Rough figures, taken from calculations and perturbed at random

wurtzite GaN [P63mc], complex of an Al atom occupying a Ga site and Ge on the Ga site by approximate HSE06 → pair binding energy for a Fermi level at the valence band's top -0.26 eV
wurtzite AlN, Y at a site normally held by Al immediately neighbouring Be occupying one Al site by approximate HSE06 → binding energy (positive if they attract) (between neutral defects) 0.46 eV
4H-SiC, substitutional P on the Si site and a single P atom replacing Si on neighbouring sites by approximate HSE06 → binding energy for E_F pinned at mid-gap -0.51 eV
cubic InP [F-43m], complex of substitutional C on the P sublattice and Cd substituting for In by approximate HSE06 (remark: C_P–Cd_In(+2) can rearrange into a lower defect; the host may rearrange around C_P–Cd_In(+2); C_P–Cd_In can rearrange into a lower defect) → binding energy (positive if they attract) (C_P(-1) + Cd_In(-1) + 4 h⁺ → C_P–Cd_In(+2)) -0.02 eV
monoclinic HfO2 [P21/c], In on Hf's site next to Zr on Hf's site by approximate HSE06 → defect-pair binding energy for In_Hf(-1) + Zr_Hf(0) → In_Hf–Zr_Hf(-1) -0.31 eV
β-Si3N4, C at a site normally held by Si in the first coordination shell of a vacant N site by approximate HSE06 (remark: C_Si–v_N can rearrange into a lower defect) → energy lowering upon pairing, C_Si(0) + v_N(-1) → C_Si–v_N(-1) 1.96 eV
diamond cubic Si [Fd-3m], Bi atom occupying a Si site paired with interstitial Ni by approximate HSE06 → binding energy (positive if they attract) (Bi_Si(0) + Ni_i(0) → Bi_Si–Ni_i(0)) -0.15 eV
C [Fd-3m], extra, interstitial H atom paired with a H atom at an interstitial site by approximate HSE06 → energy lowering upon pairing, H_i(0) + H_i(0) → H_i–H_i(0) 2.61 eV
bixbyite Y2O3, complex of Ca substituting for Y and substitutional F on the O site at nearest-neighbour separation by approximate HSE06 → energy gain upon Ca_Y(-1) + F_O(+1) → Ca_Y–F_O(0) 0.47 eV
bulk 2H-MoS2, S vacancy and one Re atom in place of a host Mo atom on neighbouring sites by approximate HSE06 (remark: the donor level of Re_Mo is probably too deep) → binding energy for Re_Mo(+1) + v_S(0) → Re_Mo–v_S(+1) 0.17 eV
2H-WSe2, Cl_Se-Re_W pair by approximate HSE06 (remark: the donor level of Re_W is probably too deep) → charge-conserving binding energy for Cl_Se(0) + Re_W(0) → Cl_Se–Re_W(0) 0.41 eV
β-Ga2O3, nearest-neighbour pair of Si at a site normally held by Ga and one Ge atom in place of a host Ga atom by approximate HSE06 → reaction energy gain for Ge_Ga(+1) + Si_Ga(+1) → Ge_Ga–Si_Ga(+2) -0.35 eV